Ca3In3Mg2 (space group Cmcm) by ML-r2SCAN meta-GGA → plasma frequency 3.21 eV
AlCuTh2 (space group Amm2) by ML-r2SCAN meta-GGA → plasma frequency 3.30 eV
RhYZn2 (space group Cmcm) by ML-r2SCAN meta-GGA → plasma frequency 4.43 eV
FeNb6Ti (space group Amm2) by ML-r2SCAN meta-GGA → plasma frequency 4.51 eV
CaCu6La2PdRu2Sc2 (space group P3m1) by ML-r2SCAN meta-GGA → plasma frequency 2.67 eV
Ta14Mn2Fe6W (space group P4/mmm) by ML-r2SCAN meta-GGA → plasma frequency 3.49 eV
CrFe4Rh5 (space group P4/mmm) by ML-r2SCAN meta-GGA → plasma frequency 3.94 eV
La12Al9Zn3Ag32 (space group P42/m) by ML-r2SCAN meta-GGA → plasma frequency 2.53 eV
Dy2Pt5Si2 (space group P4/mmm) by ML-r2SCAN meta-GGA → plasma frequency 3.49 eV
Au2F8La (space group I422) by ML-r2SCAN meta-GGA → plasma frequency 0.75 eV
GaPdSc6Ti (space group P63) by ML-r2SCAN meta-GGA → plasma frequency 1.52 eV
YZr2V3GaRh3 (space group Pm) by ML-r2SCAN meta-GGA → plasma frequency 2.00 eV
CrNb2Ni14Pd9V2 (space group C2) by ML-r2SCAN meta-GGA → plasma frequency 2.24 eV
Ga3Co15B2Mo2Ir8 (space group R-3m) by ML-r2SCAN meta-GGA → plasma frequency 2.52 eV
Cu11La3Pt6Ti8Zn3 (space group R-3m) by ML-r2SCAN meta-GGA → plasma frequency 2.03 eV
AgGa2Sn3 (space group C2/m) by ML-r2SCAN meta-GGA → plasma frequency 5.36 eV
AlBa4Sn3 (space group Pmm2) by ML-r2SCAN meta-GGA → plasma frequency 1.61 eV
Fe11Sn10Ti6 (space group C2/c) by ML-r2SCAN meta-GGA → plasma frequency 1.62 eV
NiRh2Sr (space group R-3m) by ML-r2SCAN meta-GGA → plasma frequency 3.03 eV
AgAl6Ca3O3Si4Tb (space group P4/mmm) by ML-r2SCAN meta-GGA → plasma frequency 2.70 eV
Ag2Nb8Te3 (space group C2/m) by ML-r2SCAN meta-GGA → plasma frequency 2.34 eV
P7Rh12Zr2 (space group P-3) by ML-r2SCAN meta-GGA → plasma frequency 2.02 eV
GaRh2 (space group Fd-3m) by ML-r2SCAN meta-GGA → plasma frequency 4.76 eV
Co5Ni6V (space group Immm) by ML-r2SCAN meta-GGA → plasma frequency 3.94 eV